These calculated values have been blurred a little, so none is exact

approximate HSE06 run on HfO2 [Pca21], Si_Hf-Ti_Hf pair (remark: the host may rearrange around Si_Hf–Ti_Hf(+2)) finished: binding energy associated with Si_Hf(+1) + Ti_Hf(+1) → Si_Hf–Ti_Hf(+2) = 0.16 eV